Predictions of a model fitted to DFT for real and hypothetical materials (not calculations).

formula	space group	system	functional	remark	result
amorphous BGaO3 on InSb	-	-	ML-r²SCAN with hybrid band edges	a learned potential made the glass; this method failed a lab check	ΔEc (insulator relative to the semiconductor) 2.7 eV
KBaBiWO6	R3	(0001) surface	ML-r²SCAN+U	-	ionization energy 4.0 eV